Surrogate-model predictions

* Co2FeSi (110)/perovskite CaSnO3 (001): estimated r²SCAN+rVV10 (remark: this method failed a lab check: work of separation) work of separation 2.33 J/m²
* Ag2SeO4 (011)/RbAu (100): estimated r²SCAN+rVV10 work of separation 0.8 J/m²
* Ca2Nb2O7 (110)/In2Si2O7 (010): estimated r²SCAN+rVV10 work of separation 0.91 J/m²
* TaB (111)/Ta (110): estimated r²SCAN+rVV10 work of separation 5.38 J/m²
* BaAg2 (121)/BaPd (111): estimated r²SCAN+rVV10 work of separation 1.1 J/m²
* Be(0001) on In2O3(11−20) (corundum structure): estimated r²SCAN+rVV10 (remark: this method failed a lab check: a work of adhesion's change between two substrates) work of separation 2.17 J/m²
* C2/m NbSb2(20-1) on Pm-3m TmTl(110): estimated r²SCAN+rVV10 work of separation 1.81 J/m²
* I4/mcm Nb5Si3(110) on Pm-3n Nb3Te(110): estimated r²SCAN+rVV10 work of separation 4.61 J/m²
* Pm-3m HoTl(100) on I4/mmm MoSi2(001): estimated r²SCAN+rVV10 work of separation 3.45 J/m²
* YCuS2 (100)/PbSe (100): estimated r²SCAN+rVV10 work of separation 0.39 J/m²
* Pm-3m LaCd(111) on Fddd TiSi2(111): estimated r²SCAN+rVV10 work of separation 2.53 J/m²
* RbErS2 (10-14)/InGaAs2 (112) [zincblende (110)]: estimated r²SCAN+rVV10 work of separation 0.54 J/m²
* P63/mmc Ti(0001) on P6/mmm HfB2(10-11): estimated r²SCAN+rVV10 work of separation 4.76 J/m²
* NiSb (10-10)/BaTe (100): estimated r²SCAN+rVV10 (remark: this method failed a lab check: work of separation) work of separation 0.44 J/m²
* Au (100)/Th (100): estimated r²SCAN+rVV10 work of separation 3.25 J/m²
* CuTe (001)/Nb3Se4 (10-10): estimated r²SCAN+rVV10 work of separation 0.85 J/m²
* Hf2S (10-12)/CuAu (001): estimated r²SCAN+rVV10 work of separation 3.74 J/m²
* RuO2 (110)/Mo2C (111): estimated r²SCAN+rVV10 work of separation 3.87 J/m²
* KF (100)/SnTe (110): estimated r²SCAN+rVV10 work of separation 0.22 J/m²
* PbI2 (0001) [4H polytype]/CdAs2 (110): estimated r²SCAN+rVV10 work of separation 0.36 J/m²
* P63/mmc Zr(10-11) on Fm-3m ThO2(110): estimated r²SCAN+rVV10 (remark: this method failed a lab check: work of separation) work of separation 1.64 J/m²
* Ir (111) coating on NbSi2 (0001): estimated r²SCAN+rVV10 (remark: this method has passed no lab check, and failed one on pairs that react) work of separation 4.84 J/m²
* Im-3m Fe(110) on Pm-3m BaSnO3(100): estimated r²SCAN+rVV10 (remark: this method failed a lab check: work of separation) work of separation 1.91 J/m²
* Lu (10-11)/Ca3SnO (110): estimated r²SCAN+rVV10 (remark: this method failed a lab check: work of separation) work of separation 1.14 J/m²